Machine-learning estimates, not calculations

We ran estimated r²SCAN+rVV10 on C49-structured ZrSi₂(001) covered by RuAl(110) (remark: this method has passed no lab check, and failed one on pairs that react) and found that its W_sep is 3.72 J/m². We ran estimated r²SCAN+rVV10 on Fm-3m Al(100) on R-3m LiPb(11-20) and found that its W_sep is 1.14 J/m². We ran estimated r²SCAN+rVV10 on TaN-terminated ε-Fe2N-structured Ta₂N(1̄21̄1) covered by Pt₃Sn(111) (remark: this method has passed no lab check, and failed one on pairs that react) and found that its W_sep is 3.87 J/m². We ran estimated r²SCAN+rVV10 on orthorhombic NiB(010) on a cubic NaH(100) substrate (remark: this method failed a lab check: work of separation) and found that its W_sep is 0.87 J/m². When C(001) (diamond type) covered by Ce(001) is calculated with estimated r²SCAN+rVV10 (remark: this method failed its lab check), the W_sep is 3.81 J/m². When tetragonal PdHg(111) on a cubic Cu(110) substrate is calculated with estimated r²SCAN+rVV10, the W_sep is 2.81 J/m². We ran estimated r²SCAN+rVV10 on orthorhombic NiSi(001) on a monoclinic LaNbO₄(221̄) substrate (remark: this method failed a lab check: work of separation) and found that its W_sep is 1.15 J/m². When TiSi₂(001) [Cmcm] on a cubic CaO(100) substrate is calculated with estimated r²SCAN+rVV10 (remark: this method failed a lab check: work of separation), the W_sep is 0.88 J/m². We ran estimated r²SCAN+rVV10 on Zr-terminated aluminium diboride-structured ZrB₂(0001) covered by Y(0001) (remark: this method has passed no lab check, and failed one on pairs that react) and found that its W_sep is 2.95 J/m². When TiSi₂(021) [Cmcm] on an orthorhombic YGe₃(001) substrate is calculated with estimated r²SCAN+rVV10, the W_sep is 1.88 J/m². We ran estimated r²SCAN+rVV10 on hexagonal VB₂(101̄2) on a tetragonal Mo₂N(001) substrate and found that its W_sep is 4.86 J/m². We ran estimated r²SCAN+rVV10 on Pnma CoB(110) on P6/mmm AlB2(10-12) and found that its W_sep is 4.08 J/m². When rhombohedral Ni₃Se₂(101̄1) on a trigonal Ba₅Ta₄O₁₅(0001) substrate is calculated with estimated r²SCAN+rVV10 (remark: this method failed a lab check: work of separation), the W_sep is 0.37 J/m². When Pm-3m LaPb3(110) on Fd-3m LaPt2(111) is calculated with estimated r²SCAN+rVV10, the W_sep is 2.22 J/m². When GaSe(0001) [P6̄m2] on a tetragonal BaO₂(110) substrate is calculated with estimated r²SCAN+rVV10, the W_sep is 0.32 J/m². We ran estimated r²SCAN+rVV10 on tetragonal MoSi₂(001) on an orthorhombic ZnSiN₂(010) substrate (remark: this method failed a lab check: work of separation) and found that its W_sep is 2.29 J/m².